Approximate values from a learned model for possibly hypothetical materials (not calculations)

crystal  symmetry  case  method  migration barrier [eV]
calcium pyrotantalate  #36  v_Ca migration, ion charge: 2, path: the easiest  ML-r2SCAN on a learned potential's paths  2.21
Fe1 Ge4 Sm2  #141  v_Ge migration, path: the easiest  ML-r2SCAN on a learned potential's paths  0.61
Ga2 N4 W1  #33  v_N migration, ion charge: -3, path: the easiest  ML-r2SCAN on a learned potential's paths  1.53
Fr5CuO2Se  Pnnm  Cu migration by the vacancy mechanism, charge: 2, path: the easiest  ML-r2SCAN on a learned potential's paths  1.18